This document contains no calculations or measurements, only machine-learned estimates of what each named method would give. Some random noise has been added.

The table lists the surrogate HSE06 association energy (energy released on pairing, with all species neutral) for one S atom in an interstitial position and substitutional P on the Ge site in adjacent positions in the SiGe, ordered as zinc blende (the real alloy is random) lattice as 0.64 eV.
The pair stabilization energy (energy saved by combining two neutral defects into a neutral complex) obtained with surrogate HSE06 for substitutional Te on the Si site immediately neighbouring an extra Pt atom between lattice sites in silicon is 0.76 eV.
In the case of the vacancy-centred As3BV cluster in germanium, the overall cluster binding energy (all species neutral, positive when more stable than the fully separated parts) from surrogate HSE06 is 5.0 eV.
The surrogate HSE06 result for the neutral-interstitial binding energy of Hf at an interstitial site attached to a cluster of four P substituted next to a vacancy in germanium is 2.9 eV.
